# Properties predicted by machine learning for real and hypothetical materials

We ran ML-DFT-HSE06 on Ag1 Ce1 Cs1 S3 (space group #63) and found that its predicted band gap is 1.9 eV.

We ran ML-DFT-HSE06 on Cs2 K3 Pu1 Te6 (space group #12) and found that its predicted band gap is 0.9 eV.

When F8 Ni1 Sb2 (space group #15) is calculated with ML-DFT-HSE06, the predicted band gap is 5.5 eV.

We ran ML-DFT-HSE06 on C₇H₇CuINO (space group #19) and found that its predicted band gap is 2.4 eV.